Estimates from a network trained on simulations for possibly hypothetical materials (not first-principles results).

formula & symmetry & case & method & remark & result \\
\hline
amorphous Ag63La24Zn13 oxide & - & - & ML-r²SCAN+rVV10 & a learned potential made the glass & density 7.0 g/cm³ \\
Cd2 Hg1 S1 Se2 & Imm2 & - & ML-r²SCAN and r²SCAN+rVV10 & - & electronic permittivity 7.7 \\
BaBe2In2Te5O8 & Pm & Te vacancy & ML-r²SCAN with HSE06 band edges & further charges may be stable & transition level above valence band (+1/0) 0.4 eV \\
TaB in contact with c-BN (001) & - & - & ML-r²SCAN with HSE06 band edges & this method failed a lab check & electron barrier 2.9 eV \\